README: all listed values are machine-learned estimates of what the stated method would give and should not be cited as calculations or measurements. Some random noise has been added.

We consider the complex formed by a hafnium interstitial defect and a rhenium-on-gallium substitution in gallium phosphide GaP, for which the ML-HSE06 complex binding energy (positive if bound) for neutral pair from neutral constituents is 1.3 eV.
System: the gold–silver complex (Au_Si–Ag_Si) in 4H-SiC; functional: ML-HSE06; complex binding energy (neutral defects, positive means attraction): about 0.9 eV.
The predicted complex binding energy (neutral pair from neutral constituents, energy cost of separating the pair) for a Te_As-Y_Ga pair in CuAu-type InGaAs2 (ordered alloy structure), using ML-HSE06, is 0.6 eV.
At the ML-HSE06 level, the binding energy of the complex (neutral defects, isolated defects minus complex) for the hydrogen interstitial next to oxygen-site carbon (H(i)–C(O)) in anatase titania (I41/amd, No. 141) is about 2.6 eV.
The ML-HSE06 binding energy (neutral defects, energy released on pairing) for interstitial Li next to interstitial S in β-Ga2O3 (C2/m) is 2.00 eV.
ML-HSE06 | the Ru-F pair (Ru_Ge–F_i) in α-quartz GeO2 | binding energy (positive means attraction) for neutral defects | 2.63 eV
Estimated complex binding energy (neutral defects, positive = bound) for the Ba_Ge–Ni_Ge center in rutile germania (ML-HSE06): 0.5 eV.
For the E<sub>b</sub> (positive = bound) for neutral defects of the (W<sub>i</sub> + F<sub>C</sub>) complex in 3C-carborundum, ML-HSE06 yields about 3.6 eV.
If you need the pairing energy for neutral defects (energy released on pairing) for the vacancy–lithium complex (V_O–Li_In) in bixbyite indium sesquioxide (Ia-3, cubic), ML-HSE06 gives 4.90 eV.
The ML-HSE06 prediction for the binding energy E_b for neutral pair from neutral constituents (positive = bound) of a vacancy–Ta defect pair (V_S–Ta_i) in cubic zinc sulfide is 3.11 eV.
The ML-HSE06 functional places the binding energy E$_{b}$ for neutral defects (> 0 is attractive) for the As$_{O}$–C$_{i}$ complex in C-type Y$_{2}$O$_{3}$ at about 2.78 eV.
Method: ML-HSE06; property: pairing energy for neutral pair from neutral constituents (positive means attraction); structure: a silver interstitial next to a fluorine interstitial in zinc blende BN; value: about 4.3 eV.
Density functional theory with ML-HSE06 puts the binding energy (positive if they attract) (between neutral defects) for interstitial Co next to interstitial Pt in Si2N2O (Cmc21) at 2.2 eV.
Entry for interstitial Sc next to interstitial Zn in 3C-SiC (F-43m): ML-HSE06 pairing energy for neutral pair from neutral constituents (isolated defects minus complex) = 1.28 eV.
In the case of 1L-MoS₂ with an extra C atom on the monolayer sitting right next to F occupying one S site, the binding energy (separated minus paired, all defects neutral) from ML-HSE06 is 2.27 eV.
The entry for a vacancy of In next to Au on In's site in CuAu-I ordered InGaAs2 (P-4m2, an ordered alloy) records the ML-HSE06 binding energy (positive = bound) for neutral defects as about 0.0 eV.
